Estimates, from a fitted model

ML-estimated C12 [gigapascals]
NbVRh | 160
Na₂Al₂WO₇ | 53
Er2Au | 52
Sm₂Ti₂TeO₉ | 90
Si₃Ag₁₆S₁₄ | 44
Rh₀.₁V₀.₉ | 140
Lu₂Ni₃Co₇Fe₃ | 120
B2Rh5Pb | 160
TiAg2 | 80
Cd0.2Mn0.8Br2 | 20
MnNiSbP | 74
Dy2S7Ta0.4Ti1.6 | 50
Ce0.83Ho0.17O1.95 | 110
BaFeAsF (#129) | 31
AlP₀.₉₇Sb₀.₀₃ | 65
BaSn₄O₉ | 110
Ba0.85Ir4Sn4.8As7.2 | 66
Ti₀.₁₁V₀.₈₉ | 120
CdMn₂ | 56
Fe₀.₁₆Ni₀.₈₄ (#225) | 150
Pb₃ZnNb₀.₅Ta₁.₅O₉ (#221) | 90
Mn₀.₉₅₈Nb₀.₀₈₉₆Al₀.₉₃V₀.₀₂₂₄ | 44
Na2ReCl6 (R-3) | 13
Zr0.1Au0.9 | 130
Cs₀.₀₅Li₀.₉₅ | 8
YCoPO | 100
SrHo₃Br₁₁ | 13
Ti₀.₈₁V₀.₁₉ | 90
CrPd₂ | 130
CrCoCu | 130
Ni₃.₀₀₉₆Pd₀.₀₃₀₄Al₀.₈₈Ta₀.₀₈ | 150
Te0.99Pd0.01 | 9